(11-20) hexagonal LuDyO<sub>3</sub> surface [P6<sub>3</sub>cm]; ML-r2SCAN (remark: 4f levels left out); VBM depth below vacuum: 5.49 eV
(111) orthorhombic NiGeO<sub>3</sub> surface [Pna2<sub>1</sub>]; ML-r²SCAN+U+rVV10; VBM depth below vacuum: 6.54 eV
CsMoIO7 [Cmc21], (010) surface; ML-r²SCAN+U+rVV10; VBM depth below vacuum: 6.13 eV
(0001) rhombohedral OsBaRb<sub>2</sub>O<sub>6</sub> surface [R-3]; ML-r2SCAN; VBM depth below vacuum: 3.83 eV
(0001) rhombohedral lithium gallium oxide surface [R-3m]; ML-r²SCAN+rVV10; VBM depth below vacuum: 4.15 eV
NaZnGaAs2 [Pnma], (100) surface; ML-r²SCAN+rVV10; VBM depth below vacuum: 3.57 eV
(0001) rhombohedral Si<sub>3</sub>O<sub>6</sub>I surface [R-3m]; ML-r2SCAN; VBM depth below vacuum: 6.11 eV
(1-13) triclinic Ba<sub>7</sub>AgB<sub>6</sub>O<sub>18</sub> surface [P-1]; ML-r2SCAN; VBM depth below vacuum: 4.95 eV
(100) monoclinic ZnSr<sub>2</sub>TeO<sub>6</sub> surface [P2<sub>1</sub>]; ML-r2SCAN; VBM depth below vacuum: 6.06 eV
(0001) rhombohedral YNHBr surface [R-3m]; ML-r²SCAN+D4; VBM depth below vacuum: 6.85 eV
(210) orthorhombic silver gallium telluride surface [Pna2<sub>1</sub>]; ML-r2SCAN; VBM depth below vacuum: 5.31 eV
(021) orthorhombic ScBeRbS<sub>3</sub> surface [Cmcm]; ML-r2SCAN; VBM depth below vacuum: 5.11 eV
(10-10) hexagonal Mg<sub>3</sub>LaAs<sub>3</sub> surface [P6<sub>3</sub>/mmc]; ML-r2SCAN; VBM depth below vacuum: 4.44 eV
Ca4SnAs4 [P-43n], (211) surface; ML-r2SCAN; VBM depth below vacuum: 3.65 eV
AlVTe2Se8 [P21/c], (100) surface; ML-r²SCAN+D4; VBM depth below vacuum: 5.48 eV
Ag3CuS2 [R-3m], (0001) surface; ML-r2SCAN; VBM depth below vacuum: 5.61 eV
(111) monoclinic Hg<sub>2</sub>Na<sub>4</sub>Se<sub>3</sub> surface [C2/m]; ML-r2SCAN; VBM depth below vacuum: 4.30 eV
(001) orthorhombic NbAgCs<sub>2</sub>Se<sub>4</sub> surface [Fddd]; ML-r²SCAN+rVV10; VBM depth below vacuum: 4.61 eV
(10-14) rhombohedral AlIn<sub>2</sub>ScO<sub>6</sub> surface [R3]; ML-r2SCAN; VBM depth below vacuum: 6.41 eV
(100) orthorhombic YEu<sub>2</sub>B<sub>3</sub>F<sub>9</sub> surface [Ccc2]; ML-r2SCAN; VBM depth below vacuum: 2.92 eV
(11-20) hexagonal Hf<sub>3</sub>TiCaO<sub>9</sub> surface [P-6c2]; ML-r2SCAN; VBM depth below vacuum: 6.93 eV
(10-2) monoclinic FeAs<sub>3</sub> surface [P2<sub>1</sub>/c]; ML-r²SCAN+rVV10; VBM depth below vacuum: 4.97 eV
(111) monoclinic NbLaCa<sub>2</sub>O<sub>6</sub> surface [C2/m]; ML-r2SCAN; VBM depth below vacuum: 5.88 eV
(210) orthorhombic Na<sub>2</sub>SnS<sub>6</sub>H<sub>6</sub> surface [Pnma]; ML-r2SCAN; VBM depth below vacuum: 5.96 eV
(11-20) hexagonal thallium(I) orthoborate surface [P6<sub>3</sub>/m]; ML-r2SCAN; VBM depth below vacuum: 4.57 eV
Ba3LaCuAs4 [P21/c], (10-1) surface; ML-r2SCAN; VBM depth below vacuum: 3.00 eV
SrNd2Se4 [I-42d], (102) surface; ML-r2SCAN (remark: 4f levels left out); VBM depth below vacuum: 5.02 eV
Mg2AlSbN4 [Pmn21], (010) surface; ML-r2SCAN; VBM depth below vacuum: 4.85 eV
Si2O(NdO3)2 [P321], (01-11) surface; ML-r2SCAN (remark: 4f levels left out); VBM depth below vacuum: 6.39 eV
(110) tetragonal GaZnSiBN<sub>4</sub> surface [I-4]; ML-r2SCAN; VBM depth below vacuum: 5.67 eV
(211) orthorhombic Sn<sub>2</sub>Cu<sub>4</sub>S<sub>9</sub>O<sub>2</sub> surface [Pbcn]; ML-rev-vdW-DF2; VBM depth below vacuum: 5.26 eV
(101) orthorhombic Ba<sub>2</sub>PbAs<sub>2</sub>O<sub>6</sub> surface [Pnnm]; ML-r2SCAN; VBM depth below vacuum: 4.70 eV